Crystal; Symmetry; Case; Functional; Remark; Result
amorphous Ge0.45Si0.07Te0.24Se0.24; -; -; ML-r2SCAN+D3; a learned potential made the glass; estimated electronic band gap ignoring tail states 1.2 eV
HfVN2; P63/mmc; Hf and V on each other's sites, charge: 0; ML-r²SCAN; -; close anti-site pair energy 0.3 eV
HfSnSe4; P4122, No. 91; -; ML-r2SCANh; -; electronic part of the relative permittivity (ε_el) 9
SiO2(001) (P41212) contacted by Cu3Ge(100); -; -; ML-r2SCAN+rVV10 with HSE06 band edges; this method failed a lab check; E_c − E_F at the interface 3.6 eV
Ga24ThB7N32; P1; -; ML-HSE; -; estimated band gap 2.7 eV
BaRa15Zn3Au6O28; Cm, No. 8; -; ML-HSE; -; formation energy from the elements -1.8 eV/atom
Y5Cu2Bi; I4/mcm, No. 140; neutral missing bismuth atom, Bi-rich limit; ML-r²SCAN; -; energy of formation 3.8 eV
GaAs1−xSbx (x = 0.9375)/InP1−xSbx (x = 0.375) heterojunction (substrate: GaSb(110)); -; -; ML-HSE06 + SOC; this method failed a lab check; E_v(GaAs0.0625Sb0.9375) - E_v(InP0.625Sb0.375) 0.4 eV